Approximate values: calculated results with some random noise added.

For interstitial F at the Si/Si0.75Ge0.25(001) interface (incorporated dose: 1.66x10^14 at/cm2) (remark: the alloy is an ordered stand-in), we find the approximate DFT-r2SCAN ΔE_seg (Si0.75Ge0.25 bulk → interface) to be -0.01 eV.
For Si migration by the interstitial mechanism in MoS2 (P63/mmc, bulk 2H, charge +2), the approximate DFT-r2SCAN upper limit on E_mig for 3D diffusion is 3.84 eV.
Using approximate DFT-r2SCAN, we find that the mean segregation energy ΔE_seg per point defect for a (10-15) GB in Ru with interstitial C at site 1 and O substituting for Ru at the compressed site is about -1.80 eV.
Within the approximate DFT-r2SCAN approximation, the minimum segregation energy for Tl dissolved in Mo at 400 K takes the value -1.46 eV.
[approximate r²SCAN+rVV10 with HSE06 band edges] The ΔEc (InAs relative to CaPtO3) for the cubic InAs (110)/orthorhombic CaPtO3 (110) heterojunction is about -3.2 eV.
Method: approximate DFT-r2SCAN; property: lowest obtained energy ΔE_min at 4.56 Å defect spacing and charge 0, measured from the closest-pair configuration; structure: the complex formed by Zn-site Ag and Zn-site Ga in ZnO (zinc oxide); value: about 0.33 eV.
With exchange and correlation described by approximate r²SCAN+rVV10, the energy per unit area to separate the interface into unrelaxed slabs for monolayer GaSe on Sb(0001) is about 0.22 J/m2.
The approximate DFT-HSE06 value of the (+4/+2) thermodynamic transition level above the valence band edge for the complex formed by Ga-site Si and a vacancy on the N sublattice in GaN (gallium nitride) (remark: Si_Ga–v_N(+4) may not be converged) is about 0.46 eV.
We report the approximate r²SCAN+rVV10 with HSE06 band edges ΔEc (Sr2NI relative to GaP) for R-3m Sr2NI(0001) on F-43m GaP(111)B as about -1.47 eV.
Approximate DFT-HSE06 (-1/-3) thermodynamic transition level below the conduction band edge for Sr on Hf's site next to interstitial H in HfO2 (Pca21): 1.5 eV.
Within the approximate r²SCAN+rVV10 with HSE06 band edges approximation, the ΔEv (GaGeTe relative to GaSe) for GaSe on GaGeTe (remark: this method failed a lab check: barrier for holes) takes the value 1.0 eV.
For reference, the approximate DFT-HSE06 change in band lineup (Si minus Si0.75Ge0.25) for the Si/Si0.75Ge0.25(001) heterostructure with C replacing an interfacial Ge or Si atom (incorporated dose: 1.66x10^14 at/cm2) (remark: the alloy is an ordered stand-in) is about 0.01 eV.
For the Cu Σ19(331) GB with S substituting for Cu at the compressed site, the mean segregation energy ΔE_seg per point defect expected from approximate LDA (VASP, on a learned potential's structure, mesh ang: 32) is -0.6 eV.
The (+2/0) thermodynamic transition level above the valence band edge obtained with approximate DFT-r2SCAN for the complex formed by Si-site Ge and a vacancy on the O sublattice in α-quartz silica (P3_221) (remark: Ge_Si–v_O(+2) may not be converged) is 0.9 eV.
